Estimated by a model fitted to DFT

{"formula": "zinc-blende ZnTe", "case": "substitutional Fe on the Zn sublattice diffusing with a Zn vacancy carrying total charge 0", "xc": "surrogate r2SCAN", "migration energy [eV]": 1.44}
{"formula": "BN", "sg": "F-43m", "case": "Ag atom occupying a B site next to Ag substituting for B", "xc": "ML-estimated HSE06", "binding energy (positive if they attract) (Fermi level at the valence band's top) [eV]": 0.81}